Neural-network predictions for possibly hypothetical materials (not simulated directly).

tetragonal CaCu4As3 [P4/mmm, #123] / ML-r2SCAN meta-GGA / lowest plasma frequency: 3.86 eV
trigonal Tl3O [P-31m, #162] / ML-r2SCAN meta-GGA / lowest plasma frequency: 1.94 eV
tetragonal YSc5Mg4 [P4/mmm, #123] / ML-r2SCAN meta-GGA / lowest plasma frequency: 1.96 eV
Ca3RhIn [Fmmm] / ML-r2SCAN meta-GGA / lowest plasma frequency: 3.07 eV
orthorhombic YMg12Zn5 [Immm, #71] / ML-r2SCAN meta-GGA / lowest plasma frequency: 3.99 eV
Ag10GeP2Pt5 [Amm2] / ML-r2SCAN meta-GGA / lowest plasma frequency: 2.77 eV
ScZr3Pd4Pt8 [I4/mmm] / ML-r2SCAN meta-GGA / lowest plasma frequency: 2.73 eV
trigonal Zn5In2Ga8CuGe2 [P312, #149] / ML-r2SCAN meta-GGA / lowest plasma frequency: 5.05 eV
Sc2AgPd [Amm2] / ML-r2SCAN meta-GGA / lowest plasma frequency: 3.33 eV
Y4Cu3Co2 [P2/m] / ML-r2SCAN meta-GGA / lowest plasma frequency: 1.96 eV
Th5Sn2FP [P1] / ML-r2SCAN+rVV10 / lowest plasma frequency: 1.59 eV
rhombohedral Nd8GeSe3S4 [R-3m, #166] / ML-r2SCAN meta-GGA / lowest plasma frequency: 3.47 eV
Co4ZnIn [C2/m] / ML-r2SCAN meta-GGA / lowest plasma frequency: 5.02 eV
monoclinic TaNb2Se5 [C2/m, #12] / ML-r2SCAN+rVV10 / lowest plasma frequency: 0.98 eV
orthorhombic Ba2AuZn5 [Cmcm, #63] / ML-r2SCAN meta-GGA / lowest plasma frequency: 2.42 eV
CeLuGa3SiPt3 [P4mm] / ML-r2SCAN meta-GGA / lowest plasma frequency: 2.30 eV